Surrogate-model predictions

Q: What does estimated HSE06 give for a vacancy on the Zr sublattice in the first coordination shell of a vacancy on the Zr sublattice in monoclinic ZrO2 (remark: shallow levels aren't counted)?
A: The energy of the -4/-6 transition below the conduction band bottom is 2.5 eV.

Q: What does estimated HSE06 give for Mg on the La sublattice as a nearest neighbour of a single Zr atom replacing La in hexagonal La2O3 (remark: shallow levels aren't counted)?
A: The transition level below conduction band (0/-2) is 0.43 eV.

Task: estimate the ML-estimated HSE06 result for an extra, interstitial O atom beside Ga on the N site in wurtzite AlN (remark: shallow levels aren't counted).
Answer: CBM-referenced depth of ε(-1/-2) 1.79 eV

Task: estimate the surrogate HSE06 result for W substituting for Ga and a single Ta atom replacing In side by side in CuAu-I ordered InGaAs2 (P-4m2) (an ordered alloy) (remark: shallow levels aren't counted).
Answer: +2/+1 thermodynamic level below the CBM 0.27 eV

Q: What does ML-estimated HSE06 give for a nearest-neighbor pair of an oxygen atom at an interstitial site and an iron interstitial in β-Si3N4 (remark: shallow levels aren't counted)?
A: The E_C − ε(0/-1) is 3.38 eV.

Q: What does surrogate HSE06 give for a single Ni interstitial and Ti occupying one Al site side by side in zinc-blende AlAs (F-43m) (remark: shallow levels aren't counted)?
A: The transition level below conduction band (+2/+1) is 1.97 eV.

Q: What does ML-predicted HSE06 give for one Cu atom in an interstitial position with the Ag-on-Hf substitution as its nearest neighbour in monoclinic HfO2 (P21/c) (remark: shallow levels aren't counted)?
A: The depth of the +2/+1 level below the CBM is 5.07 eV.

Q: What does ML-estimated HSE06 give for Sc at a Mo site beside Ge in place of one Mo atom in 2H-MoS2 (remark: shallow levels aren't counted)?
A: The -2/-3 level below the conduction band minimum is 0.41 eV.

Task: estimate the surrogate HSE06 result for P in place of one N atom beside Cl substituting for N in wurtzite GaN (remark: shallow levels aren't counted).
Answer: E_C − ε(+2/0) 0.21 eV

Task: estimate the estimated HSE06 result for the Ca_Al-I_O complex in α-Al2O3 (R-3c) (remark: shallow levels aren't counted).
Answer: 0/-2 transition level relative to the CBM (downward) 0.42 eV

Q: What does ML-estimated HSE06 give for the Si_Ge-C_i pair in alpha-quartz GeO2 (P3121) (remark: shallow levels aren't counted)?
A: The energy of the 0/-2 transition below the conduction band bottom is 0.43 eV.

Task: estimate the ML-HSE06 result for a nearest-neighbor pair of a Co interstitial and Ti substituting for Hf in Hf0.5Zr0.5O2 in hafnia's polar orthorhombic form, with Hf and Zr in alternate (001) planes (remark: shallow levels aren't counted).
Answer: charge transition level (+4/+3) below the conduction band minimum 4.79 eV

Task: estimate the estimated HSE06 result for the F_As-P_As pair in zinc-blende BAs (remark: shallow levels aren't counted).
Answer: transition level below conduction band (0/-1) 0.44 eV

Task: estimate the ML-predicted HSE06 result for Mg on Ce's site next to Zn on Ce's site in fluorite CeO2 (remark: shallow levels aren't counted).
Answer: depth of the 0/-1 level below the CBM 2.43 eV

Q: What does estimated HSE06 give for the Se_Si-Co_i pair in silicon (remark: shallow levels aren't counted)?
A: The energy of the +1/0 transition below the conduction band bottom is 0.12 eV.

Task: estimate the ML-HSE06 result for a complex of titanium substituting for scandium and tungsten substituting for scandium in cubic Sc2O3 (Ia-3) (remark: shallow levels aren't counted).
Answer: -1/-2 transition level relative to the CBM (downward) 0.37 eV

Q: What does ML-estimated HSE06 give for Mg in place of one Si atom paired with a Sb_C substitution in 4H-SiC (remark: shallow levels aren't counted)?
A: The transition level below conduction band (0/-1) is 1.61 eV.

Task: estimate the surrogate HSE06 result for a V_S vacancy next to a Ni interstitial in zinc-blende ZnS (F-43m) (remark: shallow levels aren't counted).
Answer: transition level below conduction band (0/-1) 0.52 eV

Task: estimate the surrogate HSE06 result for the nearest-neighbour configuration of O substituting for As and Sc substituting for Ga in zinc-blende GaAs (remark: shallow levels aren't counted).
Answer: ε(+1/-1) measured down from the conduction band edge 0.46 eV

Q: What does ML-predicted HSE06 give for substitutional Si on the Ga site adjacent to substitutional Re on the Ga site in zinc-blende GaP (F-43m) (remark: shallow levels aren't counted)?
A: The E_C − ε(+3/+2) is 2.2 eV.

Q: What does ML-HSE06 give for Zn replacing a Ti atom paired with a Cr atom at an interstitial site in anatase (TiO2) (remark: shallow levels aren't counted)?
A: The depth of the +2/+1 level below the CBM is 1.8 eV.

Task: estimate the ML-predicted HSE06 result for a vacant W site and substitutional Li on the W site on neighbouring sites in bulk 2H-WSe2 (remark: shallow levels aren't counted).
Answer: -1/-2 level below the conduction band minimum 0.57 eV